Estimates, from a fitted model

Columns: ML-estimated T_m [K]; ML-estimated heat of formation [eV/atom]; ML-estimated volume per atom [Å^3]; ML-estimated shear modulus [GPa]
InCuAs2Se6: 776 -0.26 24.5 14
LaK3Cl6: 939 -2.4 32.2 8
Nd2SiTe5: 1398 -1.1 30.4 22
Ge3Hf2O13Y2: 1996 -3.1 12.49 69
Sc2La: 1370 -0.09 28.8 22
SOF2 (thionyl fluoride): 164 -1.6 16.27 3.6
GeCl2: 415 -0.9 26.0 9
S4Sm5: 2101 -2.0 24.1 38
Pd5Ti2: 1697 -0.60 14.70 76
NiB5H10: 413 -0.06 8.81 10
LiSCN (lithium thiocyanate): 554 -0.39 17.72 7.3
Sn3Gd5: 1958 -0.8 28.9 36
La10Se19 (P42/n): 1887 -2.0 26.0 35
Ba13B6N12H8: 1208 -1.0 18.48 20
Sb2Si5: 1009 0.05 22.6 39
O0.8Te0.2: 661 -0.46 13.43 44
RhB (rhodium monoboride): 2014 -0.43 9.87 110
hexagonal PF3 (phosphorus trifluoride) (P63, #173): 185 -2.4 17.79 3.7
MgSb: 999 -0.37 27.2 23
FeCdGeO4: 1505 -1.7 12.07 47
DyO2: 2452 -3.4 12.64 74
InCo2Gd6: 1120 -0.31 25.9 25
VBr5 (vanadium(V) bromide): 366 -0.72 30.9 5.5
BaI2Si2: 1092 -1.0 34.1 12
monoclinic GeSn2Se6 (P21/c, #14): 886 -0.39 28.8 12
V3NdO9: 1304 -2.7 13.79 27
EuCd: 1076 -0.40 30.5 19
Sn2CaBr6: 612 -1.3 31.3 9
TcK2H5NCl8: 492 -1.1 20.0 6.4
Pb3Mn: 693 0.04 25.5 15
F4W: 701 -2.4 13.07 23
Ta4PtNi2Se12: 1426 -0.72 20.9 25